{"formula": "SiC(110) (F-43m) covered by VIr3(110)", "xc": "ML-r²SCAN+rVV10 with HSE06 band edges", "remark": "this method failed a lab check", "electron barrier [eV]": 0.8}
{"formula": "La3TaO7(110) covered by Mn2Au(001)", "xc": "ML-r²SCAN+rVV10 with HSE06 band edges", "remark": "this method failed a lab check", "electron barrier [eV]": 1.5}
{"formula": "BAsO4(100) covered by Ta3AlC2(0001)", "xc": "ML-r²SCAN+rVV10 with HSE06 band edges", "remark": "this method failed a lab check", "electron barrier [eV]": 2.0}
{"formula": "CaZnF4(001) covered by ZrB12(100)", "xc": "ML-r²SCAN+rVV10 with HSE06 band edges", "remark": "this method failed a lab check", "electron barrier [eV]": 1.6}
{"formula": "BaMgF4(010) covered by WC(11-20)", "xc": "ML-r²SCAN+rVV10 with HSE06 band edges", "remark": "this method failed a lab check", "electron barrier [eV]": 2.4}
{"formula": "ZnSnF6(01-12) covered by Li(110)", "xc": "ML-r²SCAN+rVV10 with HSE06 band edges", "remark": "this method failed a lab check", "electron barrier [eV]": 0.0}
{"formula": "PbZrO3(001) covered by Mo5Si3(110)", "xc": "ML-r²SCAN+rVV10 with HSE06 band edges", "remark": "this method failed a lab check", "electron barrier [eV]": 0.7}
{"formula": "ScNiBi(110) covered by MoP(10-10)", "xc": "ML-r²SCAN+rVV10 with HSE06 band edges", "remark": "this method failed a lab check", "electron barrier [eV]": 0.1}
{"formula": "InN(10-10) covered by Cr2AlC(0001)", "xc": "ML-r²SCAN+rVV10 with HSE06 band edges", "remark": "this method failed a lab check", "electron barrier [eV]": -0.7}
{"formula": "CuBSe2(101) covered by Zr(0001)", "xc": "ML-r²SCAN+rVV10 with HSE06 band edges", "remark": "this method failed a lab check", "electron barrier [eV]": 1.3}
{"formula": "I4/mmm Pt2Si(101) on F-43m SiC(100)", "xc": "ML-r²SCAN+rVV10 with HSE06 band edges", "remark": "this method failed a lab check", "electron barrier [eV]": 0.7}
{"formula": "trigonal Si3N4(10-10) covered by VB2(10-12)", "xc": "ML-r²SCAN+rVV10 with HSE06 band edges", "remark": "this method failed a lab check", "electron barrier [eV]": 3.8}
{"formula": "Sb2AsS2(20-1) covered by Hf3Si2(100)", "xc": "ML-r²SCAN+rVV10 with HSE06 band edges", "remark": "this method failed a lab check", "electron barrier [eV]": 0.3}
{"formula": "CaO(100) covered by Ca(111)", "xc": "ML-r²SCAN+rVV10 with HSE06 band edges", "remark": "this method failed a lab check", "electron barrier [eV]": 0.9}
{"formula": "BiTaO4(010) covered by HfSi2(010)", "xc": "ML-r²SCAN+rVV10 with HSE06 band edges", "remark": "this method failed a lab check", "electron barrier [eV]": 1.1}
{"formula": "Rb2SnCl6(111) covered by FePt(001)", "xc": "ML-r²SCAN+rVV10 with HSE06 band edges", "remark": "this method failed a lab check", "electron barrier [eV]": 0.2}
{"formula": "RuAs2(010) covered by YAg(100)", "xc": "ML-r²SCAN+rVV10 with HSE06 band edges", "remark": "this method failed a lab check", "electron barrier [eV]": 0.0}
{"formula": "Im-3m Na(110) on C2/m In2Si2O7(010)", "xc": "ML-r²SCAN+rVV10 with HSE06 band edges", "remark": "this method failed a lab check", "electron barrier [eV]": 0.7}
{"formula": "TaBO4(110) covered by Au(111)", "xc": "ML-r²SCAN+rVV10 with HSE06 band edges", "remark": "this method failed a lab check", "electron barrier [eV]": 0.9}
{"formula": "Mg4Nb2O9(0001) covered by Pt2Si3(10-10)", "xc": "ML-r²SCAN+rVV10 with HSE06 band edges", "remark": "this method failed a lab check", "electron barrier [eV]": 1.7}
{"formula": "WSe2(0001) covered by YPt3(111)", "xc": "ML-r²SCAN+rVV10 with HSE06 band edges", "remark": "this method failed a lab check", "electron barrier [eV]": 0.5}
{"formula": "Pm-3m LaPd3(111) on Pnnm In4Se3(010)", "xc": "ML-r²SCAN+rVV10 with HSE06 band edges", "remark": "this method failed a lab check", "electron barrier [eV]": 0.1}
{"formula": "BaNiO3(11-20) covered by TiB2(0001)", "xc": "ML-r²SCAN+rVV10 with HSE06 band edges", "remark": "this method failed a lab check", "electron barrier [eV]": 0.5}
{"formula": "Zn2SiO4(21-31) covered by PtIn2(111)", "xc": "ML-r²SCAN+rVV10 with HSE06 band edges", "remark": "this method failed a lab check", "electron barrier [eV]": 1.7}